The following values are all machine-learning estimates of the named functional's results, rather than calculations or measurements. Some random noise has been added.

Next is a layer of Ag(111) on a substrate of NiSi2(111) with 2.0 atoms/nm² of Si sandwiched between them (remark: this method has passed no lab check, and failed one on pairs that react), where ML-predicted r²SCAN+rVV10 puts the work of separation at 1.8 J/m^2.
The short answer is that the ML-predicted r²SCAN+rVV10 work of separation (relaxed separated slabs minus the joined interface, per unit area, with the impurity on its preferred side) for the Nb(110)-on-HfSi(210) interface carrying O at an areal density of 10.4 nm^-2 (remark: this method has passed no lab check, and failed one on pairs that react) is about 1.8 J/m^2.
What does ML-predicted r²SCAN+rVV10 give for the relaxed adhesion energy (work per area to split the interface, minimized over which surface keeps the impurity) of the Sn(100)/Nb2O5(111) boundary decorated with 6.0e14 atoms/cm² of Zr (remark: this method failed a lab check: a work of adhesion's change between two substrates)? about 1.3 J/m^2.
For Cr(110) on Pd2Si(11-21) with C at 13.2 atoms per nm² where the two meet (remark: not checked against measurements), the ML-predicted r2SCAN meta-GGA work of separation (relaxed separated slabs minus the joined interface, per unit area, with the impurity on its preferred side) is about 0.91 J/m^2.
At the ML-predicted r²SCAN+rVV10 level, the separation energy per unit area (after relaxation, impurity kept on the side that minimizes the energy) for the interface between Cu(111) and NiGe(011) containing Cl at 0.27 monolayer coverage (remark: this method has passed no lab check, and failed one on pairs that react) is about 1.06 J/m^2.
The ML-predicted r²SCAN+rVV10 number for the impurity-modified work of separation of the Sn(100)-on-corundum-structured Al2O3(0001) interface carrying H impurities at 7.7e14 cm⁻² (remark: this method failed a lab check: a work of adhesion's change between two substrates) is 0.4 J/m^2.
The ML-predicted r²SCAN+rVV10 prediction for the relaxed work of separation (cost per unit area of detaching the film, with the impurity on the more favourable face) of the interface between Ta(110) and Al-terminated Ti2AlN(0001) containing S at an areal density of 2.6 nm^-2 (remark: this method has passed no lab check, and failed one on pairs that react) is 2.9 J/m^2.
